Machine-learning estimates, not calculations

Sc2O3, Br interstitial, q = +1, bixbyite by ML-estimated r2SCAN → energy barrier for diffusion (excluding formation) 1.41 eV
monoclinic HfO2, substitutional Sr on the Hf site adjacent to an interstitial Cr atom by surrogate HSE06 (remark: shallow levels aren't counted) → ε(+1/0) above the valence band maximum 2.69 eV
β-Ga2O3, C at an interstitial site next to Cl substituting for O by ML-predicted HSE06 → fixed-charge binding energy (q = +1) -0.08 eV
SrTiO3 (I4/mcm), interstitial Zn diffusion, tetragonal, charge 0 by ML-estimated HSE06 → diffusion barrier 1.12 eV
CaF2 (Fm-3m), Sb on Ca's site next to interstitial vanadium (V, which isn't a vacancy) by ML-estimated HSE06 → binding energy of the complex ((Sb$_{\mathrm{Ca}}$-vanadium$_{\mathrm{i}}$)$^{4-}$ formed from Sb$_{\mathrm{Ca}}^{3-}$ + vanadium$_{\mathrm{i}}^{1-}$, isolated defects minus complex) 1.28 eV
ZnSe (F-43m), Hf on Zn moving with a neighbouring V_Zn carrying total charge 0, zinc-blende by ML-r2SCAN → activation energy for migration 1.58 eV
GaN, defect pair of a Be-on-Ga substitution and interstitial vanadium by surrogate HSE → binding energy of the complex ((Be_Ga–vanadium_i)[2+] from Be_Ga[−] + vanadium_i[3+], energy released on pairing) 2.74 eV
3C-SiC (F-43m), Ge on Si's site next to interstitial Cr by estimated HSE06 (remark: shallow levels aren't counted) → transition level for +3/+2 relative to the VBM 0.18 eV
Ge-I, As replacing a Ge atom next to Mg substituting for Ge by surrogate HSE06 → binding energy for all-neutral constituents 1.77 eV
ZnO (P63mc), Ga on interstitial sites carrying total charge +1, wurtzite by ML-predicted r2SCAN → migration energy 0.83 eV
cubic Y2O3 (Ia-3), Al_Y-Li_Y complex by ML-HSE06 → complex binding energy for total charge 0 1.22 eV
anatase TiO2, In-on-Ti substitution immediately neighbouring a single Cl atom replacing O by ML-estimated HSE06 → binding energy of the +2 complex 0.48 eV
theta-Al2O3, complex of Mg at an Al site and Re at an Al site by surrogate HSE06 (remark: shallow levels aren't counted) → location of ε(-1/-2) above the valence band edge 6.05 eV
rutile SnO₂, C replacing O paired with vanadium in an interstitial position by ML-hybrid DFT (HSE06) → E_bind for (C_O–vanadiumᵢ)⁵⁺ formed from C_O²⁺ + vanadiumᵢ³⁺ (positive means attraction) -1.01 eV
bulk hexagonal BN, 1NN complex of substitutional Ag on the B site with substitutional C on the B site by ML-HSE06 → binding energy associated with Ag_B(-1) + C_B(+1) → Ag_B–C_B(0) 1.95 eV
diamond, Zn occupying one C site paired with the Be interstitial at nearest-neighbour distance by ML-predicted HSE06 → neutral complex dissociation energy 4.88 eV
SnO (P4/nmm), S hopping via vacancies, tetragonal, on O's site, paired with a vacancy of O, charge 0 by estimated r2SCAN → activation energy for migration 1.97 eV
Si (Fd-3m), La on interstitial sites with charge +1, diamond-cubic by estimated r2SCAN → diffusion barrier 1.51 eV
quartz-type GeO2, Cl_O substitutional defect and a single N atom replacing O on neighbouring sites by ML-predicted HSE06 → binding energy, neutral complex from neutral partners 3.06 eV
hafnon (HfSiO4), O vacancy next to a missing Si atom by ML-predicted HSE06 → Fermi-level-dependent binding energy at the conduction band's bottom -1.68 eV
monoclinic ZrO2 (P21/c), complex of a Ga atom occupying a Zr site and an extra, interstitial Fe atom by ML-HSE06 (remark: shallow levels aren't counted) → energy of the -2/-3 transition above the valence band top 5.16 eV
wurtzite BeO, H at an interstitial site paired with the P-on-Be substitution at nearest-neighbour distance by ML-estimated HSE06 (remark: shallow levels aren't counted) → 0/-2 level relative to the VBM 7.29 eV
ZnTe (F-43m), Te at a site normally held by Zn adjacent to one Ta atom in place of a host Zn atom by estimated HSE06 (remark: shallow levels aren't counted) → E(+1/0) − E_VBM 1.26 eV
zinc-blende GaAs (F-43m), aluminum on the gallium site next to sulfur on the arsenic site by ML-estimated HSE06 → binding energy (positive if they attract) (Al_Ga(0) + S_As(+1) → Al_Ga–S_As(+1)) 0.07 eV